Predictions of a model fitted to DFT for real and hypothetical materials (not calculations).

Crystal & Space group & Case & Functional & Surface energy [J/m2] \\
\hline
Ca$_2$Cu$_8$InSc & P-4m2, no. 115 & (110) surface & ML-DFT-r2SCAN & 1.22 \\
YNi$_5$Ge$_2$ & Immm, no. 71 & (001) surface & ML-DFT-r2SCAN & 1.72 \\